According to ML-r2SCAN, RuYSb (space group Pnma) has a plasmonic quality −ε1/ε2 at 633 nm of 0.0.

According to ML-r2SCAN, PtMo<sub>5</sub>Zr<sub>6</sub> (space group Immm) has a plasmonic quality −ε1/ε2 at 633 nm of 0.3.